Rough figures, taken from calculations and perturbed at random.

The table lists the approximate r2SCAN substitutional impurity energy in the bulk of the silicon, referenced to the principal interfacial site for Bi substituting for Si at the interface between GaP and the Si(001) substrate (1.69·10¹⁴ at./cm²) as -0.1 eV.
The E(Si site, bulk Si0.5Ge0.5) − E(main interface site) that approximate r2SCAN assigns to Be in place of Ge or Si at the interface of Si0.5Ge0.5 on Si(001) (1.69×10¹⁴ per cm²) (remark: the alloy is an ordered stand-in) is about -0.05 eV.
For a system consisting of Pb in place of Ge or Si at the interface of Ge on Si(001) (1.69×10¹⁴ per cm²), the approximate HSE06 substitutional impurity energy in the bulk of the silicon, referenced to the principal interfacial site is about 0.1 eV.
Here the E(Ge site, bulk Si0.5Ge0.5) − E(main interface site) for substitutional Sn on Ge or Si sites at the Si0.5Ge0.5/Si(110) interface (1.19·10¹⁴ at./cm²) (remark: the alloy is an ordered stand-in) is given by approximate r2SCAN as 0.05 eV.
In approximate r2SCAN, the substitutional impurity energy in the bulk of the germanium, referenced to the principal interfacial site associated with tin substituted for germanium or silicon at the interface of Ge grown on Si(110) (1.59·10¹⁴ at./cm²) is about 0.0 eV.
Entry for interstitial Cl at the Si/Si0.75Ge0.25(001) interface (1.66·10¹⁴ at./cm²) (remark: the alloy is an ordered stand-in): approximate HSE06 energy of the interstitial configuration in the interior of the Si0.75Ge0.25 layer, measured from the primary interface site = about 0.10 eV.
For substitutional B on Ge or Si sites at the Si0.5Ge0.5/Si(110) interface (1.19·10¹⁴ at./cm²) (remark: the alloy is an ordered stand-in), the substitutional impurity energy in the bulk of the silicon, referenced to the principal interfacial site expected from approximate HSE06 is about 0.22 eV.
As for C in place of Ge or Si at the interface of Si0.5Ge0.5 on Si(001) (1.69×10¹⁴ per cm²) (remark: the alloy is an ordered stand-in), the ΔE (substituting for Si in Si atomic layer 2, relative to the main interface site) with approximate HSE06 comes out at about 0.00 eV.
According to approximate HSE06, the energy difference ΔE (Ge site in the 2nd Si0.25Ge0.75 atomic plane minus main interfacial site) for the Ge/Si0.25Ge0.75(001) heterojunction with an interfacial Ge or Si atom replaced by Sb (1.59·10¹⁴ at./cm²) (remark: the alloy is an ordered stand-in) equals about 0.0 eV.
We report the approximate r2SCAN ΔE vs. main interface site (Ge site, 3rd atomic layer of Si0.75Ge0.25) for the Si-on-Si0.75Ge0.25(001) heterojunction with Ga incorporated on an interfacial Ge or Si lattice site (1.66·10¹⁴ at./cm²) (remark: the alloy is an ordered stand-in) as about 0.1 eV.
Approximate HSE06 site energy when replacing a host atom in the third silicon atomic layer, with the main interface site taken as zero for As in place of Ge or Si at the interface of Si0.75Ge0.25 on Si(001) (1.69×10¹⁴ per cm²) (remark: the alloy is an ordered stand-in): 0.0 eV.
Applied to In incorporated on Al or Ga sites at the Al0.25Ga0.75N/GaN(0001) heterojunction interface (2.85·10¹⁴ at./cm²), approximate r2SCAN gives the impurity energy on the gallium sublattice in the fifth atomic plane of GaN, referenced to the principal interfacial site as about 0.1 eV.
Density functional theory with approximate HSE06 puts the substitutional impurity energy in the bulk of the silicon, referenced to the principal interfacial site for Se in place of Ge or Si at the interface of Si0.5Ge0.5 on Si(001) (1.69×10¹⁴ per cm²) (remark: the alloy is an ordered stand-in) at about 0.0 eV.
Our approximate r2SCAN estimate of the substitutional impurity energy in the bulk of the silicon, referenced to the principal interfacial site for the Si-on-Si0.75Ge0.25(001) heterojunction with In incorporated on an interfacial Ge or Si lattice site (1.66·10¹⁴ at./cm²) (remark: the alloy is an ordered stand-in) is about 0.2 eV.
